Within ML-r2SCAN+rVV10, trigonal SbTeBr (space group P3m1) (remark: without LO-TO splitting) is found to have a top optical phonon of 175 cm-1.
hexagonal LaZr₃N₄ (space group P6₃/mmc) was studied in ML-r²SCAN (remark: without LO-TO splitting), where its top optical phonon equals 570 cm-1.
AlTi2V2S8 (space group P21) was studied in ML-r2SCAN+rVV10 (remark: without LO-TO splitting), where its top optical phonon equals 462 cm-1.
LaIrSn2 (space group Cmcm) was studied in ML-r²SCAN (remark: without LO-TO splitting), where its top optical phonon equals 195 cm-1.
Within ML-r²SCAN, tetragonal Ba₃Ga₂O₅F₂ (space group I4/mmm) (remark: without LO-TO splitting) is found to have a top optical phonon of 633 cm-1.
Within ML-r2SCAN+rVV10, orthorhombic Rb₂Y₃Be₃GaSe₁₀ (space group Cmc2₁) (remark: without LO-TO splitting) is found to have a top optical phonon of 560 cm-1.
Within ML-r²SCAN, orthorhombic sodium magnesium phosphate (space group Pnma) (remark: without LO-TO splitting) is found to have a top optical phonon of 1134 cm-1.
hexagonal LaRh₃P₂ (space group P6/mmm) was studied in ML-r²SCAN (remark: without LO-TO splitting), where its top optical phonon equals 365 cm-1.
monoclinic Na₂BiSbSe₄ (space group Cm) was studied in ML-r²SCAN (remark: without LO-TO splitting), where its top optical phonon equals 199 cm-1.
Within ML-r²SCAN, orthorhombic Zn₂Si₅O₁₂ (space group Ima2) (remark: without LO-TO splitting) is found to have a top optical phonon of 1215 cm-1.
Within ML-r2SCAN+rVV10, monoclinic Sr₃Si₉Ag₆S₂₀ (space group C2/c) (remark: without LO-TO splitting) is found to have a top optical phonon of 623 cm-1.
Within ML-r2SCAN+U, monoclinic AgCo₂O₄ (space group C2/m) (remark: without LO-TO splitting) is found to have a top optical phonon of 639 cm-1.